## InAg₃Mg₂ (Cmmm, orthorhombic)
ML-r2SCAN meta-GGA results
ωp: 7.1 eV

## BiIn₈Y₃P₆ (C2/m, monoclinic)
ML-r2SCAN meta-GGA results
ωp: 2.6 eV

## Ga₂MnY₆ (P6̄2m, hexagonal)
ML-r2SCAN meta-GGA results
ωp: 1.9 eV

## Au₃Mg₂Rh₂ (C2/m, monoclinic)
ML-r2SCAN meta-GGA results
ωp: 4.0 eV

## Pu2Al17 (R-3m)
ML-r2SCAN meta-GGA results
ωp: 3.3 eV

## Ga₃NiLa (Cmmm, orthorhombic)
ML-r2SCAN meta-GGA results
ωp: 4.1 eV

## AuAg₅Al₃La₉ (C2/m, monoclinic)
ML-PBEsol, from the Fermi surface results
mean plasma frequency: 2.0 eV

## Pt3Ni12Rh (P4/mmm)
ML-r2SCAN meta-GGA results
ωp: 5.6 eV

## P₂Te (Cmcm, orthorhombic)
ML-r²SCAN+rVV10 results
ωp: 4.6 eV

## ZrTaCo2 (Amm2)
ML-r2SCAN meta-GGA results
ωp: 3.0 eV

## Sc₂B₃C₃ (P6₃/mcm, hexagonal)
ML-r2SCAN meta-GGA results
ωp: 4.2 eV

## AlGa₂Pt₄La (R3̄m, rhombohedral)
ML-r2SCAN meta-GGA results
ωp: 4.9 eV

## AuSc₃N (Cmcm, orthorhombic)
ML-r2SCAN meta-GGA results
ωp: 2.5 eV

## IrRu₄Sc₅ (P4/mmm, tetragonal)
ML-r2SCAN meta-GGA results
ωp: 6.5 eV

## La2RuPdSi4 (Amm2)
ML-r2SCAN meta-GGA results
ωp: 3.8 eV

## PdRh₂Ru (P4̄3m, cubic)
ML-r2SCAN meta-GGA results
ωp: 7.0 eV

## Al₅Mn₂Ge₅ (Cmcm, orthorhombic)
ML-r2SCAN meta-GGA results
ωp: 2.6 eV

## IrLa₂Sc₃ (Cmmm, orthorhombic)
ML-r2SCAN meta-GGA results
ωp: 2.5 eV

## InNd₂Te (R3̄m, rhombohedral)
ML-r²SCAN+rVV10 results
ωp: 3.2 eV

## Zr27VTe26 (P-6m2)
ML-r2SCAN meta-GGA results
ωp: 1.7 eV

## W3CrB4 (Amm2)
ML-r2SCAN meta-GGA results
ωp: 4.4 eV

## Ni₁₂Ti₃Sc (Im3̄m, cubic)
ML-r2SCAN meta-GGA results
ωp: 2.7 eV

## Ir₂ThCa₂ (I4/mmm, tetragonal)
ML-r2SCAN meta-GGA results
ωp: 3.3 eV

## Ga₃In₂Zr₃ (Cmcm, orthorhombic)
ML-r2SCAN meta-GGA results
ωp: 2.7 eV

## Ti₅Mg (P6̄2m, hexagonal)
ML-r2SCAN meta-GGA results
ωp: 2.2 eV

## Ga₂SrLa₈ (C2/m, monoclinic)
ML-r2SCAN meta-GGA results
ωp: 2.1 eV

## InAg₃Ga (P1̄, triclinic)
ML-r2SCAN meta-GGA results
ωp: 6.3 eV

## AuCu₆As (P6̄m2, hexagonal)
ML-r2SCAN meta-GGA results
ωp: 5.3 eV

## CuTiAs₂ (P4/nmm, tetragonal)
ML-r2SCAN meta-GGA results
ωp: 4.1 eV

## Sn₃Fe₂NbZr₅Sb₃ (I4/mcm, tetragonal)
ML-r2SCAN meta-GGA results
ωp: 2.1 eV

## Mg₃Hg (Pm3̄m, cubic)
ML-r²SCAN, from the Fermi surface results
mean plasma frequency: 8.2 eV

## TiGe (P6̄m2, hexagonal)
ML-r²SCAN, from the Fermi surface results
mean plasma frequency: 2.8 eV